Machine-learning estimates, not calculations

* monoclinic zirconia (space group No. 14), Ca atom occupying a Zr lattice site next to an O self-interstitial: estimated HSE06 binding energy of the complex (energy released on pairing) for Fermi energy at the conduction band edge -0.32 eV
* alpha-Al2O3 (space group R-3c), S on O's site next to Si on Al's site: surrogate HSE06 binding energy of the complex (energy released on pairing) for S_O^{0} + Si_Al^{3-} → (S_O-Si_Al)^{3-} 1.15 eV
* cubic Y2O3 (space group Ia-3), Hf on Y's site next to interstitial Li: ML-predicted HSE06 binding energy of the complex (energy released on pairing) for Hf_Y^{0} + Li_i^{-} → (Hf_Y-Li_i)^{-} 0.33 eV
* InGaZnO4 (space group P2/m), Cd on Ga's site next to Y on Ga's site, an ordered alloy: ML-estimated HSE06 binding energy of the complex (energy released on pairing) for Fermi energy at mid-gap 0.05 eV
* gallium arsenide, Cu atom occupying a Ga lattice site next to a Sb atom occupying a Ga lattice site: estimated HSE06 binding energy of the complex (energy released on pairing) for Cu_Ga^{-} + Sb_Ga^{2+} → (Cu_Ga-Sb_Ga)^{+} 0.68 eV
* rhombohedral lanthanum aluminate (space group No. 167), S atom occupying an O lattice site next to a Si atom occupying a La lattice site: estimated HSE06 binding energy of the complex (energy released on pairing) for S_O^{6+} + Si_La^{+} → (S_O-Si_La)^{7+} 1.37 eV
* beta-gallium oxide, Ga vacancy next to an O self-interstitial: ML-estimated HSE06 binding energy of the complex (energy released on pairing) for V_Ga^{3-} + O_i^{0} → (V_Ga-O_i)^{3-} 0.78 eV
* monoclinic hafnium oxide, Cu at an interstitial site next to F at an interstitial site: surrogate HSE06 binding energy of the complex (energy released on pairing) for Cu_i^{2+} + F_i^{0} → (Cu_i-F_i)^{2+} 0.57 eV
* alpha-quartz silica, Re atom occupying a Si lattice site next to a S atom occupying an O lattice site: estimated HSE06 binding energy of the complex (energy released on pairing) for Re_Si^{2+} + S_O^{+} → (Re_Si-S_O)^{3+} -0.04 eV
* tetragonal strontium titanate, La atom occupying a Ti lattice site next to a Sb atom occupying a Ti lattice site: ML-estimated HSE06 binding energy of the complex (energy released on pairing) for La_Ti^{+} + Sb_Ti^{+} → (La_Ti-Sb_Ti)^{2+} -0.08 eV
* HZO (space group No. 7), Mn atom occupying a Hf lattice site next to a Si atom occupying a Zr lattice site, ordered alloy: ML-estimated HSE06 binding energy of the complex (energy released on pairing) for Mn_Hf^{0} + Si_Zr^{0} → (Mn_Hf-Si_Zr)^{0} 0.29 eV
* gallium antimonide, Ga-on-Sb antisite next to a Mg atom occupying a Ga lattice site: estimated HSE06 binding energy of the complex (energy released on pairing) for neutral pair from neutral constituents 0.42 eV
* wurtzite ZnO (space group P63mc), Sn on Zn's site next to interstitial K: ML-predicted HSE06 binding energy of the complex (energy released on pairing) for Sn_Zn^{2+} + K_i^{+} → (Sn_Zn-K_i)^{3+} -0.93 eV
* gallium nitride, Y atom occupying a Ga lattice site next to H at an interstitial site: estimated HSE06 binding energy of the complex (energy released on pairing) for neutral pair from neutral constituents 0.54 eV
* tetragonal tin monoxide, Hf atom occupying a Sn lattice site next to a Ti atom occupying a Sn lattice site: ML-estimated HSE06 binding energy of the complex (energy released on pairing) for Fermi energy at the conduction band edge 0.02 eV
* rutile GeO2 (space group P42/mnm), Cl on O's site next to interstitial H: ML-predicted HSE06 binding energy of the complex (energy released on pairing) for Fermi energy at mid-gap -0.22 eV